Output of a DFT surrogate for possibly hypothetical materials

With ML-r2SCANh, we obtain for strontium molybdate (I4₁/a) a static dielectric constant κ of 9.2. With ML-r2SCAN and r2SCAN+rVV10, we obtain for Cs₂Nd₂Se₃S (R3̄m) a static dielectric constant κ of 12.3. Calculations on the tantalum niobium vanadium oxide TaNb₃V₈O₂₄ (P6₃/mmc) with ML-r2SCAN+U and HSE06 yield a static dielectric constant κ of 24.8. With ML-r2SCAN meta-GGA, we obtain for RaSi6ON8 (Imm2) a static dielectric constant κ of 11.0.